Formula & Symmetry & Functional & Remark & Predicted minimum vertical gap between the valence and conduction bands [eV] \\
\hline
CaZr₂GeSe₄O₃ & P2₁/c & ML-HSE06 & - & 2.19 \\
ScInTeS₂ & P-3m1 & ML-HSE06+D3 & - & 2.25 \\
Mn₅VHRhO₁₀ & Pm & ML-GW (G0W0 from r2SCAN) & - & 1.65 \\
Te₂H₈C₄INO & P2₁/c & ML-r2SCAN+rVV10 & - & 2.11 \\
K₄Ta₃TiPb₂O₁₄ & P3 & ML-HSE06 & - & 1.93 \\
Ag₂CdSiS₄ & Pna2₁ & ML-r2SCAN & - & 1.82 \\
Rb₂(H₃PO₄)(SO₄) & P222 & ML-HSE06 & - & 7.19 \\
Ta2TiCo3Bi2Sb & I-4m2 & ML-r2SCAN & - & 1.29 \\
C₄H₆As₆O₆ & P-1 & ML-HSE06 & - & 4.07 \\
CsNb13O33 & C2/m & ML-r2SCAN & - & 2.56 \\
SrCu(SeO₃)₂ & Pmn2₁ & ML-r2SCAN & - & 1.45 \\
LaAu2RuO6 & C2/c & ML-HSE06 & - & 1.58 \\
LaMg₃InAs₄ & P2/m & ML-r2SCAN+rVV10 & - & 0.94 \\
LiBa₂NaTe₅ & Cmc2₁ & ML-r2SCAN+rVV10 & - & 0.62 \\
LiBaScSe₃ & Cmcm & ML-r2SCAN & - & 1.79 \\
Tm₆WO₁₂ & R-3 & ML-r2SCAN+rVV10 & 4f levels left out & 3.37 \\
Li₃InH₆ & P2₁/c & ML-r2SCAN & - & 3.37 \\
Sr₃CeTh₂P₆ & C2/m & ML-r2SCAN+rVV10 & - & 0.85 \\
Sr₃Nb₂V₇Se₁₅O₅ & Cm & ML-r2SCAN+U & - & 0.34 \\
SrBaW₂O₈ & P-1 & ML-HSE06 & - & 5.75 \\
CaVNbO₆ & P-31c & ML-HSE06 & - & 3.65 \\
CrSi₁₅O₆N₁₈ & R3 & ML-r2SCAN & - & 1.69 \\
Lu₂Cr₂SiO₇ & P-42₁m & ML-HSE06 & - & 3.25 \\
MgMnAu2O6 & C2/c & ML-HSE06 & - & 2.39 \\
Mg₇Ta₇GaIrO₂₈ & P-1 & ML-HSEsol & - & 2.18 \\
K₂AgBaBr₅ & Cmc2₁ & ML-HSE06 & - & 4.06 \\
CaZnGeSe4 & Pnnm & ML-r2SCAN & - & 1.94 \\
Cs₃Rb₃CrPd₃I₂₀ & P-1 & ML-r2SCAN+U & - & 0.44 \\
PaGeO₄Cl & C2/m & ML-r2SCAN & - & 2.90 \\
Sr₄Hf₃ScAgO₁₂ & Pmc2₁ & ML-r2SCAN & - & 3.38 \\
Sr₂SiSe₄ & P2₁/m & ML-r2SCAN+rVV10 & - & 2.68 \\
Tl3CeSe3 & P21/m & ML-r2SCAN+rVV10 & - & 0.60 \\